| Compound | Symmetry | Case | Method | Remark | Result |
|---|---|---|---|---|---|
| Sb2Te2O11 | C2/c, No. 15 | neutral O vacancy, in the oxygen-rich limit | ML-HSE06 | - | defect formation energy 2.04 eV |
| Co(0001) on SrHfO3(001) (orthorhombic perovskite structure) | - | - | ML-r2SCAN+rVV10 with HSE06 band edges | - | φBn 1.97 eV |
| PbPdO2 | Imma | neutral O vacancy, O-rich | ML-r2SCAN | - | defect formation energy 2.73 eV |
| CuAlB | Cmcm, No. 63 | (221) surface plane | an ML model of the study of adsorption in HSE06+D4 (starting from r2SCAN's structures) | - | ΔE_ads(CO) at the HSE06-D4 level -1.25 eV |
| Al4Sb3As | P63mc | - | ML-GW (G₀W₀@r2SCAN) | - | estimated electronic band gap 1.78 eV |
| SiO2/NbRu interface | - | - | ML-r2SCAN | a learned potential made the glass | unrelaxed work of adhesion 1.66 J m⁻² |
| GdMg2Cu14Si2 | P4_2/mmc, No. 131 | - | ML-PBEsol+SOC | - | room-temperature resistivity 16.6 μΩ·cm |
| Cu3Ge11H24N6O20 | P2_12_12_1, No. 19 | - | ML-r2SCAN+rVV10 | - | electron effective mass 12.8 m₀ |
| CeHf2BN5 | Pnma | - | ML-r2SCAN+rVV10 | - | shear elastic modulus 121 GPa |
| As45Sb15Te40 glass | - | - | ML-r2SCAN+D3 | a learned potential made the glass | formation energy 0.09 eV atom⁻¹ |
| LaMgPd | P63/mmc | Pd and Mg on each other's sites, charge: 0 | ML-r2SCAN | - | E_f (close antisite pair) 0.82 eV |
| Li2Cs2GeTe4 | Fmm2, No. 42 | - | ML-r2SCAN+rVV10 | - | E_form -0.94 eV atom⁻¹ |
| Au4GaBi5 | C2/m, No. 12 | (110) surface plane | ML-r2SCAN+rVV10 | - | E_surf 0.59 J m⁻² |
| AgRh3B | P6/mmm, No. 191 | (11-22) surface plane | ML-r2SCAN | - | vacuum work function 4.81 eV |
| Co6Ni21Ge18RuW8 | I4/mmm, No. 139 | - | ML-r2SCAN | - | estimated electronic band gap 0.00 eV |
| Cr2V3TeO12 | Cc, No. 9 | - | ML-HSE06 | - | estimated electronic band gap 1.75 eV |
| Bi0.7Pr0.3O1.5/GaN heterojunction | - | - | ML-r2SCAN with hybrid band edges | a learned potential made the glass; this method failed a lab check; 4f levels left out | conduction band offset (CBO, barrier for electrons) 0.42 eV |
| In11AuGa20O48 | C2, No. 5 | - | ML-r2SCANh | - | estimated electronic band gap 2.14 eV |
| Zr0.77Sn0.23O2 glass | - | - | ML-r2SCAN | a learned potential made the glass | static dielectric constant ε0 21.0 |
| Mg6RhPt2 | P-3m1, No. 164 | (0001) surface plane | ML-r2SCAN | - | vacuum work function 3.35 eV |
| Ca6MoOs3Cl2O20 | P2_1/c, No. 14 | - | ML-r2SCAN+U and HSE06 | - | high-frequency dielectric constant ε∞ 4.41 |
| Cu2Sn(AsO4)2 | P-1, No. 2 | at a temperature of 300 K | ML-r2SCAN+U | - | κL (isotopically pure) 2.64 W/(m·K) |
| Ge15Sb36Te49 glass | - | - | ML-HSE06 | a learned potential made the glass | estimated bandgap energy with band tails omitted 1.17 eV |
| Si0.59La0.27Al0.14O1.795 glass | - | - | ML-r2SCAN+rVV10 | a learned potential made the glass | formation energy -3.24 eV atom⁻¹ |
| Ba4Sr6Ga2Cu3 | P6/mmm, No. 191 | - | ML-r2SCAN | - | room-temperature resistivity 133 μΩ·cm |
| ordered AlIn1.5Ga0.5Co5 | Amm2, No. 38 | - | ML-r2SCAN | - | E_form -0.01 eV atom⁻¹ |
| Ge7H3N2O6Rb | C2/c, No. 15 | - | ML-HSE06 | - | estimated electronic band gap 3.70 eV |
| La4Mn3In8Ag2Se22 | I4 | - | ML-r2SCAN+rVV10 | - | isotopically pure average lattice thermal conductivity at room temperature (r2SCAN, BTE) 0.65 W/(m·K) |
| K7AgSn2SeO5 | Pmn2_1, No. 31 | - | ML-r2SCAN+rVV10 | - | estimated electronic band gap 2.02 eV |
| AlLaZrOxNy glass (Al:La:Zr = 74:20:6, O:N = 62:38) | - | - | ML-r2SCAN with HSE06's shift | a learned potential made the glass; this method failed a lab check | estimated Tauc gap 4.15 eV |
| CsPb26HSe26 | Cc | (010) surface | ML-r2SCAN+rVV10 | - | ionisation energy 4.76 eV |
| LaNiAl4 | Cmcm, No. 63 | neutral Al vacancy, in the aluminum-rich limit | ML-r2SCAN | - | defect formation energy 1.60 eV |